Machine-learning estimates, not calculations

formula & theory & remark & result \\
\hline
LaMg (100) on a LuMg (110) substrate & ML-r2SCAN+rVV10 & - & work of interfacial separation 1.59 J/m^2 \\
ErSb (100) on a Pb (111) substrate & ML-r2SCAN+rVV10 & - & work of interfacial separation 0.82 J/m^2 \\
PtCoO2 (11-20) on a Zr3AlN (001) substrate & ML-r2SCAN+rVV10 & - & work of interfacial separation 3.82 J/m^2 \\
SrHg (110) on an In (001) substrate & ML-r2SCAN+rVV10 & - & work of interfacial separation 1.35 J/m^2 \\
Pt(111) on Mo2C(111) (ζ-Fe2N structure) & ML-r2SCAN+rVV10 & this method has passed no lab check, and failed one on pairs that react & work of separation (WoS) 4.02 J/m^2 \\
Ni (111) on a SnTe (110) substrate & ML-r2SCAN+rVV10 & this method failed a lab check: work of separation & work of interfacial separation 1.75 J/m^2 \\
α-W (100) on a CuSe2 (010) substrate & ML-r2SCAN+rVV10 & - & work of interfacial separation 3.73 J/m^2 \\
LaCu2 (0001) on a ZnO (0001)A substrate & ML-r2SCAN+rVV10 & this method failed a lab check: work of separation & work of interfacial separation 3.36 J/m^2 \\
ZrC (100) on a Ge (110) substrate & ML-r2SCAN+rVV10 & this method failed a lab check: work of separation & work of interfacial separation 2 J/m^2 \\
Nb3Au (100) on a Cu2WS4 (001) substrate & ML-r2SCAN+rVV10 & this method failed a lab check: work of separation & work of interfacial separation 2.09 J/m^2 \\
Sb (0001) on a Rb2TeCl6 (111) substrate & ML-r2SCAN+rVV10 & this method failed a lab check: work of separation & work of interfacial separation 0.24 J/m^2 \\
V2O5 (001) on a Li2CeP2 (0001) substrate & ML-r2SCAN+rVV10 & - & work of interfacial separation 0.85 J/m^2 \\
Pm-3m FeRh(110) on P63/mmc SrIn2P2(0001) & ML-r2SCAN+rVV10 & this method failed a lab check: work of separation & work of interfacial separation 2.14 J/m^2 \\
YOF (0001) on a SrSe (100) substrate & ML-r2SCAN+rVV10 & - & work of interfacial separation 0.32 J/m^2 \\
R-3c Cr2O3(01-12) on C2/c BiO2(100) & ML-r2SCAN+rVV10 & - & work of interfacial separation 0.8 J/m^2 \\
film of Al (001) on Sr-terminated SrHfO3 (010) & ML-r2SCAN+rVV10 & this method failed a lab check: a work of adhesion's change between two substrates & work of separation (WoS) 1.03 J/m^2 \\